README: all listed values are machine-learned estimates of what the stated method would give and should not be cited as calculations or measurements. Some random noise has been added.

Our estimated r2SCAN estimate of the dopant segregation energy (best interface site relative to the semiconductor interior, negative if the interface is preferred) for an extra Zn atom between lattice sites at an interface site in the TiAl/Si(111) stack (remark: an idealized interface) is -2.1 eV.
Our estimated r2SCAN estimate of the interface segregation energy (lowest-energy interface site minus semiconductor bulk site) for an extra Hf atom between lattice sites located at the Ge(110)/NbSi2 boundary (remark: an idealized interface) is about -3.5 eV.
The bulk-to-interface transfer energy (dopant energy at the best interface site minus that in the semiconductor) for one Na atom in an interstitial position at the interface of V3Si (A15) on SiGe(110) (remark: an idealized interface), according to estimated r2SCAN, is -2.3 eV.
Going by estimated r2SCAN, the segregation energy (minimum dopant energy over interface sites minus its energy within the semiconductor) for WGe2 on Si(110) with an interstitial Zn atom at the interface (remark: an idealized interface) should be about -2.1 eV.
Going by estimated r2SCAN, the best-site segregation energy for C at a site normally held by Si at the interface between Ni2Si (Co2Si type) and SiGe(001) (remark: an idealized interface) should be about -0.6 eV.
For the Rh2Ge/Ge(111) interface with the Hf_i defect (remark: an idealized interface), estimated r2SCAN gives the interface segregation energy (referenced to the dopant inside the semiconductor, negative if the best interface site attracts it) as about -4.1 eV.
We consider the Ti interstitial sitting between the Os film and the Ge(001) surface (remark: an idealized interface), for which the estimated r2SCAN interfacial segregation energy (energy at the preferred interface site, taking the semiconductor interior as zero) is -3.34 eV.
If you need the best-site segregation energy (interface minus semiconductor interior) for Co at an interstitial site at the interface between WC (WC type) and Si(001) (remark: an idealized interface), estimated r2SCAN gives about -2.12 eV.
